Rough figures, taken from calculations and perturbed at random

compound, space group, case, functional, remark, result
α-quartz SiO2, -, nearest-neighbor C_Si–V_O pair, approximate HSE06, C_Si–v_O(+2) may not be converged; C_Si–v_O(0) may not be converged; C_Si–v_O(0) has rearranged away from the named sites, transition level above valence band (+2/0) 3.99 eV
sapphire (Al2O3), -, nearest-neighbor Ga_Al–Ti_Al pair, approximate HSE06, -, transition level above valence band (+1/0) 4.08 eV
Ru, "P63/mmc, #194", "vacancy-assisted diffusion of substitutional Zn on Ru sites, hcp", approximate r2SCAN, -, migration barrier (in all three dimensions) 2.15 eV
tin oxide (SnO2), "P42/mnm, #136", "migration of the P interstitial, rutile, +5 charge state", approximate HSE06, "r2SCAN's barrier changed by +0.60 eV from the smaller supercell to the larger, so it may not be converged in the cell's size", migration barrier (along [0 0 1]) 2.3 eV
cubic Y2O3, Ia-3, F on O's site next to Si on Y's site, approximate HSE06, -, binding energy (positive if they attract) (F_O(+1) + Si_Y(+1) → F_O–Si_Y(+2)) 0.19 eV
monoclinic ZrO2, "P21/c, #14", nearest-neighbor C_O–Ta_Zr pair, approximate HSE06, the host may rearrange around C_O(+4), binding energy (positive if they attract) (C_O(+4) + Ta_Zr(+1) → C_O–Ta_Zr(+5)) 0.17 eV
Si-I, -, nearest-neighbor Ge_Si–V_Si pair, approximate HSE06, -, transition level below conduction band (+1/0) 1.07 eV
CdTe, F-43m, "Cl migration by the interstitial mechanism, zinc-blende, charge -1", approximate r2SCAN, -, migration barrier (in all three dimensions) 0.88 eV
hexagonal La2O3, "P-3m1, #164", nearest-neighbor F_O–Ge_La pair, approximate HSE06, the host may rearrange around F_O–Ge_La(-2), transition level above valence band (-2/-4) 4.4 eV
magnesium oxide (MgO), "Fm-3m, #225", nearest-neighbor V_O–V_O pair, approximate HSE06, -, binding energy (positive if they attract) (v_O(+1) + v_O(+2) → v_O–v_O(+3)) -0.97 eV
hafnium zirconium oxide (HfZrO4), "Pc, #7", "nearest-neighbor La_Zr–Y_Hf pair, ordered mixed crystal", approximate HSE06, -, binding energy (positive if they attract) (Fermi level at the conduction band's bottom) -0.17 eV
4H-SiC, P63mc, P on Si's site next to Ti on Si's site, approximate HSE06, -, transition level above valence band (+1/0) 2.87 eV
diamond-cubic Ge, -, nearest-neighbor B_Ge–Si_Ge pair, approximate HSE06, -, binding energy (positive if they attract) (Fermi level at the conduction band's bottom) 0.15 eV
GaP, F-43m, "Au migration by the interstitial mechanism, zinc-blende, charge +1", approximate HSE06, -, migration barrier (in all three dimensions) 0.31 eV
monoclinic HfO2, "P21/c, #14", nearest-neighbor Sn_Hf–Y_Hf pair, approximate HSE06, -, binding energy (positive if they attract) (Fermi level at mid-gap) 0.22 eV
wurtzite AlN, P63mc, Ga on Al's site next to a vacancy of N, approximate HSE06, -, binding energy (positive if they attract) (Fermi level at the valence band's top) 0.3 eV
cubic Sc2O3, -, nearest-neighbor N_O–V_O pair, approximate HSE06, -, transition level below conduction band (+4/+2) 4.23 eV
CoSi2, Fm-3m, "Ag migration by the vacancy mechanism, fluorite-type, on Co's site, paired with a vacancy of Co", approximate r2SCAN, -, migration barrier (in all three dimensions) 2.08 eV
bixbyite In2O3, "Ia-3, #206", nearest-neighbor Mg_In–W_In pair, approximate HSE06, -, binding energy (positive if they attract) (Fermi level at mid-gap) 1.3 eV
Si2N2O, "Cmc21, #36", nearest-neighbor N_O–N_O pair, approximate HSE06, -, transition level below conduction band (+2/+1) 6.76 eV
tin oxide (SnO), "P4/nmm, #129", "migration of the Al interstitial, tetragonal, +1 charge state", approximate HSE06, "r2SCAN's barrier changed by +0.39 eV from the smaller supercell to the larger, so it may not be converged in the cell's size", migration barrier (within the (0 0 1) plane) 1.59 eV
zinc-blende GaAs, -, nearest-neighbor N_As–S_As pair, approximate HSE06, -, binding energy (positive if they attract) (Fermi level at mid-gap) 0.33 eV
indium phosphide (InP), "F-43m, #216", "migration of the Si interstitial, zinc-blende, +2 charge state", approximate r2SCAN, -, migration barrier (in all three dimensions) 1.26 eV
nickel silicide (NiSi), "Pnma, #62", "vacancy-assisted diffusion of substitutional As on Si sites, orthorhombic", approximate r2SCAN, -, migration barrier (along [0 1 0]) 1.55 eV
cubic diamond (C), -, nearest-neighbor Be_C–O_C pair, approximate HSE06, -, binding energy (positive if they attract) (Be_C(-1) + O_C(0) → Be_C–O_C(-1)) 5.02 eV
zinc selenide (ZnSe), "F-43m, #216", "migration of the Ca interstitial, zinc-blende, +2 charge state", approximate HSE06, -, migration barrier (in all three dimensions) 1.27 eV
β-Si3N4, P63/m, O on N's site next to Si on N's site, approximate HSE06, -, binding energy (positive if they attract) (O_N(+1) + Si_N(-1) → O_N–Si_N(0)) 1.21 eV
monoclinic Ga2O3, -, nearest-neighbor Zr_Ga–O_i pair, approximate HSE06, -, transition level above valence band (+1/-1) 2.55 eV
aluminum arsenide (AlAs), "F-43m, #216", "migration of the P interstitial, zinc-blende, -1 charge state", approximate HSE06, -, migration barrier (in all three dimensions) 1.31 eV
wurtzite GaN, -, nearest-neighbor Li_Ga–Sc_Ga pair, approximate HSE06, -, transition level below conduction band (0/-1) 2.68 eV
zinc telluride (ZnTe), "F-43m, #216", "migration of the Ag interstitial, zinc-blende, +1 charge state", approximate r2SCAN, -, migration barrier (in all three dimensions) 0.66 eV
beryllium oxide (BeO), "P63mc, #186", "vacancy-assisted diffusion of substitutional Sc on Be sites, wurtzite, -1 charge state", approximate r2SCAN, -, migration barrier (within the (0 0 1) plane) 2.52 eV